Predictions of a model fitted to DFT for known or invented materials (not simulated directly).

* Ti₆PdIn (I4/mmm, no. 139): ML-r2SCAN mean interband ε″ (800–2500 nm) 46.2
* Sc₃CoGa₅ (P-62m, no. 189): ML-r2SCAN mean interband ε″ (800–2500 nm) 26.8
* Nb₅Ru (P-3m1, no. 164): ML-r2SCAN mean interband ε″ (800–2500 nm) 54.9
* Ca₂RhAl (R3m, no. 160): ML-r²SCAN+rVV10 mean interband ε″ (800–2500 nm) 19.7
* Fe₂Al₂Sc (P-3m1, no. 164): ML-r2SCAN mean interband ε″ (800–2500 nm) 32.8
* Bi₈Se₃S₃ (R-3m, no. 166): ML-r²SCAN+rVV10 mean interband ε″ (800–2500 nm) 18.0
* Ba₅Ca₂Cu₄Bi₇ (Fmm2, no. 42): ML-r²SCAN+rVV10 mean interband ε″ (800–2500 nm) 5.7
* Nb₂Ni₂BiSi (Pmc2₁, no. 26): ML-r2SCAN mean interband ε″ (800–2500 nm) 35.3
* Cu₂Zn₇Ga₂ (C2/m, no. 12): ML-r2SCAN mean interband ε″ (800–2500 nm) 65.1
* CuMnTe₂ (P-4m2, no. 115): ML-r²SCAN+rVV10 mean interband ε″ (800–2500 nm) 6.0
* Y₄Mn₂ZnS₈ (Pmm2, no. 25): ML-r2SCAN mean interband ε″ (800–2500 nm) 4.4
* TiSc2Ir9 (P4/mmm): ML-r2SCAN mean interband ε″ (800–2500 nm) 48.7
* HfNbZn₂ (P4/mmm, no. 123): ML-r2SCAN mean interband ε″ (800–2500 nm) 31.4
* Ac₄TiGeO (Cmcm, no. 63): ML-r2SCAN mean interband ε″ (800–2500 nm) 30.7
* Y₈As₃Te₄Se (R-3m, no. 166): ML-r²SCAN+rVV10 mean interband ε″ (800–2500 nm) 9.8
* LaGeBi2 (Amm2): ML-r2SCAN mean interband ε″ (800–2500 nm) 32.0